Surrogate-model predictions

ML-predicted r2SCAN+rVV10 gives a film of half-Heusler TmNiSb(110) on rhombohedral MgPSe$_3$(0001) a work of separation of 1 J/m².

ML-predicted r2SCAN+rVV10 gives a film of orthorhombic IrGe(011) on cubic PdCu$_3$(100) a work of separation of 2.9 J/m².

ML-predicted r2SCAN+rVV10 gives Sb(0001) on Y-ended YB2(0001) (aluminium diboride structure) (remark: this method has passed no lab check, and failed one on pairs that react) a work of separation of 1.5 J/m².

ML-predicted r2SCAN+rVV10 predicts that I-42d CuBS2(101) on Fm-3m MnS(100) has a work of separation of 0.7 J/m².